glassy Ni39Fe31B13Al17
functional: ML-r2SCAN
remark: a learned potential made the glass; the modulus is about 15% above a fully relaxed glass's
tensile modulus: 139 GPa

Al0.46Si0.33Hf0.21O0.979N0.527 glass
functional: ML-r²SCAN+rVV10
remark: a learned potential made the glass
tensile modulus: 159 GPa

72Al2O3-20P2O5-8Na2O glass (mol%)
functional: ML-r²SCAN+rVV10
remark: a learned potential made the glass
tensile modulus: 106 GPa

amorphous Ge31Po42Se27
functional: ML-r²SCAN+rVV10
remark: a learned potential made the glass
tensile modulus: 21.6 GPa